# Approximate values from a learned model for possibly hypothetical materials (not simulated directly)

Calculations on a film of Sc2Sb on Si(110) with ML-r2SCAN with HSE06 band edges (remark: this method failed a lab check) yield an n-SBH of 0.29 eV.
Calculations on a film of ZrNi on BeTe(001) with ML-r2SCAN with HSE06 band edges (remark: this method failed a lab check) yield an n-SBH of 1.64 eV.
Calculations on a film of Os on SiGe(001) with ML-r2SCAN with HSE06 band edges (remark: this method failed a lab check) yield an n-SBH of 0.66 eV.
With ML-r2SCAN with HSE06 band edges, we obtain for a film of VB on SiGe(110) (remark: this method failed a lab check) an n-SBH of 0.65 eV.
Calculations on Nb3Os on AlGaN2(10-10) with ML-r2SCAN with HSE06 band edges (remark: this method failed a lab check) yield an n-SBH of 1.66 eV.
With ML-r2SCAN with HSE06 band edges, we obtain for a film of WB on AlN(0001) (remark: this method failed a lab check) an n-SBH of 2.82 eV.
Calculations on a film of Er5Si3 on c-BN(001) with ML-r2SCAN with HSE06 band edges (remark: this method failed a lab check; 4f levels left out) yield an n-SBH of 3.28 eV.
Calculations on WNi4 on Si(001) with ML-r2SCAN with HSE06 band edges (remark: this method failed a lab check) yield an n-SBH of 0.55 eV.
With ML-r2SCAN with HSE06 band edges, we obtain for MoNi3 on Ge(111) (remark: this method failed a lab check) an n-SBH of 0.61 eV.
Calculations on a film of NiSb2 on 3C-SiC(001) with ML-r2SCAN with HSE06 band edges (remark: this method failed a lab check) yield an n-SBH of 0.63 eV.
With ML-r2SCAN with HSE06 band edges, we obtain for VB on c-BN(110) (remark: this method failed a lab check) an n-SBH of 3.12 eV.
Calculations on a film of ErH2 on GaN(000-1) with ML-r2SCAN with HSE06 band edges (remark: this method failed a lab check; 4f levels left out) yield an n-SBH of 0.31 eV.
With ML-r2SCAN with HSE06 band edges, we obtain for a film of Nb4N5 on c-BN(110) (remark: this method failed a lab check) an n-SBH of 2.92 eV.
With ML-r2SCAN with HSE06 band edges, we obtain for a film of Ti3Rh5 on GaN(000-1) (remark: this method failed a lab check) an n-SBH of 0.97 eV.
With ML-r2SCAN with HSE06 band edges, we obtain for a film of HfAl3 on diamond(001) (remark: this method failed a lab check) an n-SBH of 4.14 eV.
With ML-r2SCAN with HSE06 band edges, we obtain for a film of Au2Bi on GaN(000-1) (remark: this method failed a lab check) an n-SBH of 1.72 eV.